Cs4Hg2Ge6Ir7Ru4 in Immm / ML-r2SCAN / density ρ 9.5 g/cm3
hexagonal Hf2AsN in P6_3/mmc, #194 / ML-PBEsol / density ρ 12.4 g/cm3
Mn6Fe5Cu3Ni12Rh6 in Pmmn / ML-r2SCAN / density ρ 9.08 g/cm3
orthorhombic Ti4As3 in Cmcm, #63 / ML-r2SCAN / density ρ 6.00 g/cm3
rhombohedral CuGa2Si2 in R-3m, #166 / ML-r2SCAN / density ρ 4.97 g/cm3
monoclinic Te5(SH)2S3Br2 in P2_1/m, #11 / ML-HSE06+D3 / density ρ 4.47 g/cm3
orthorhombic Sc3CuNi2 in Cmcm, #63 / ML-r2SCAN / density ρ 5.30 g/cm3
Si18H26AuN4O4S2 in P-1 / ML-r2SCAN+rVV10 / density ρ 2.07 g/cm3